# A fitted model's guesses for known or invented materials

[ML-r2SCAN] Y2CuPd3Sc2 (P3m1): longitudinal wave speed cL = 4.4 km s⁻¹
[ML-r2SCAN] YMg5 (Cm): longitudinal wave speed cL = 5.4 km s⁻¹